crystal  functional  remark  electron barrier height [eV]
HfRu on SiGe(110)  ML-r²SCAN with HSE06 band edges  this method failed a lab check  0.6